# Estimates from a network trained on simulations for possibly hypothetical materials

amorphous Al77In23 oxide by ML-r2SCAN+rVV10 (remark: a learned potential made the glass) → density 4.13 g/cm³
a-Ag₂₈Te₄₁S₃₁ (at.%) by ML-r2SCAN+rVV10 (remark: a learned potential made the glass) → density 5.99 g/cm³
Fe₇₄B₁₃P₁₃ metallic glass (at.%) by ML-r2SCAN meta-GGA (remark: a learned potential made the glass) → density 7.08 g/cm³
amorphous Si72P11Mg17 by ML-r2SCAN meta-GGA (remark: a learned potential made the glass) → density 3.08 g/cm³
a-Si₂₁As₁₉Te₄₅Se₁₅ (at.%) by ML-r2SCAN+rVV10 (remark: a learned potential made the glass) → density 4.47 g/cm³
amorphous Al64La36 oxide by ML-r2SCAN+rVV10 (remark: a learned potential made the glass) → density 4.52 g/cm³
amorphous Si64P19B17 oxide by ML-r2SCAN+rVV10 (remark: a learned potential made the glass) → density 2.22 g/cm³
amorphous Cr73P22Ge5 oxynitride with 18% N by ML-r2SCAN+rVV10 (remark: a learned potential made the glass) → density 3.91 g/cm³
a-ZnO–Ga₂O₃–SnO₂ (50.9 mol% ZnO, 18.3 mol% Ga₂O₃, 30.8 mol% SnO₂) by ML-r2SCAN+rVV10 (remark: a learned potential made the glass) → density 5.84 g/cm³
a-P₂O₅–B₂O₃–ZnO–In₂O₃ (30.8 mol% P₂O₅, 29.1 mol% B₂O₃, 29.1 mol% ZnO, 11.1 mol% In₂O₃) by ML-r2SCAN+rVV10 (remark: a learned potential made the glass) → density 3.28 g/cm³
amorphous Si89Sr11 oxynitride with 22% N by ML-r2SCAN+rVV10 (remark: a learned potential made the glass) → density 2.71 g/cm³
a-Ge₁₆C₈Te₇₆ (at.%) by ML-r2SCAN+rVV10 (remark: a learned potential made the glass) → density 5.35 g/cm³
amorphous La76B24 oxide by ML-r2SCAN+rVV10 (remark: a learned potential made the glass) → density 5.75 g/cm³
a-In₁₂Ge₄₂As₃₀S₁₆ (at.%) by ML-r2SCAN+rVV10 (remark: a learned potential made the glass) → density 5.00 g/cm³
a-SrO–Al₂O₃–Y₂O₃–HfO₂ (62.5 mol% SrO, 17.5 mol% Al₂O₃, 7.5 mol% Y₂O₃, 12.5 mol% HfO₂) by ML-r2SCAN+rVV10 (remark: a learned potential made the glass) → density 4.72 g/cm³
a-Si₂₇Te₅₀Se₂₃ (at.%) by ML-r2SCAN+rVV10 (remark: a learned potential made the glass) → density 4.24 g/cm³